These calculated values have been blurred a little, so none is exact

## baddeleyite (O₂Zr), fluorine substitutional on oxygen next to a fluorine substitutional on oxygen
approximate HSE results
complex binding energy ((F_O–F_O)•• from F_O• + F_O•, positive = bound): -0.64 eV

## AsGa, diffusion of interstitial silicon, q=0
approximate HSE results
3D migration barrier: 0.86 eV